yttrium oxide (#12), N_O defect
functional: ML-HSE06
remark: further charges may be stable
transition level above valence band (0/-1): 2.0 eV

monoclinic barium orthotitanate, H_O defect
functional: ML-HSE06
remark: further charges may be stable
transition level above valence band (0/-1): 4.9 eV

MgGa3ON3 (P1), C on N's site
functional: ML-HSE06
remark: further charges may be stable
transition level above valence band (0/-1): 1.2 eV

Rb2Ag4S3 (C2/m), P on S's site
functional: ML-r²SCAN with HSE06 band edges
remark: further charges may be stable
transition level above valence band (0/-1): 0.4 eV

ZrZnK2SeS3 (#8), N_Se defect
functional: ML-HSE06
remark: further charges may be stable
transition level above valence band (0/-1): 0.3 eV

Be4P6N12O (#217), Vac_O defect
functional: ML-r²SCAN with HSE06 band edges
remark: further charges may be stable
transition level above valence band (0/-1): 5.1 eV

tin(II) oxide carbodiimide (#56), Mn_Sn defect
functional: ML-DD-RSH-CAM
remark: further charges may be stable
transition level above valence band (0/-1): 2.0 eV

Al2GaSb3 (#9), Mg_Ga defect
functional: ML-HSE06
remark: further charges may be stable
transition level above valence band (0/-1): 0.0 eV

SnGeO4 (#65), Al_Ge defect
functional: ML-r²SCAN with HSE06 band edges
remark: further charges may be stable
transition level above valence band (0/-1): 0.9 eV

ErSb3Se6 (#160), Vac_Sb defect
functional: ML-HSE06
remark: further charges may be stable; 4f levels left out
transition level above valence band (0/-1): 0.0 eV

IrY3O6 (#148), N_O defect
functional: ML-HSE06
remark: further charges may be stable
transition level above valence band (0/-1): 0.9 eV

Ag2GeS3 (#44), N_S defect
functional: ML-HSE06
remark: further charges may be stable
transition level above valence band (0/-1): 0.3 eV

tin dioxide (#136), N_O defect
functional: ML-HSE06
remark: further charges may be stable
transition level above valence band (0/-1): 2.5 eV

Hf3GeO8 (P-43m), Cr on Hf's site
functional: ML-HSE06
remark: further charges may be stable
transition level above valence band (0/-1): 1.8 eV

GaMg2CuS4 (#121), Li_Mg defect
functional: ML-r²SCAN with HSE06 band edges
remark: further charges may be stable
transition level above valence band (0/-1): 0.7 eV

monoclinic lithium boron nitride, Co_Li defect
functional: ML-r²SCAN with HSE06 band edges
remark: further charges may be stable
transition level above valence band (0/-1): 3.7 eV